Neural-network predictions (not calculations):

P6/mmm YSi2(10-10) on I-42m Cu2HgGeS4(001)
functional: ML-r²SCAN+rVV10
remark: this method failed a lab check
W_sep: 0.93 J/m2